ML estimates for real and hypothetical materials.

[ML-r2SCAN and HSE06] Na2ZrSiS4 in Pmn21: electronic permittivity = 6.5
[ML-r2SCAN+rVV10] cubic cadmium telluride (111)B/rhombohedral aluminum fluoride (101̄1) (remark: this method failed a lab check): work of separation = 0.5 J/m²
[ML-DFT (PBEsol)] MgCu2In2 in P-3m1, (0001) surface: work function = 4.2 eV
[ML-DFT (r2SCAN)] LaRu2 in P63/mmc, (0001) surface: work function = 2.2 eV